Estimated by a model fitted to DFT

Task: estimate the ML-HSE06 result for the Ga_Zr-O_i complex in monoclinic ZrO2.
Answer: association energy for Ga_Zr(-1) + O_i(-2) → Ga_Zr–O_i(-3) 0.01 eV